Estimated by a model fitted to DFT

According to ML-HSE06, the La_Hf-Te_O pair in polar orthorhombic HfO2 (remark: shallow levels aren't counted) has a -1/-3 transition level relative to the CBM (downward) of 0.4 eV.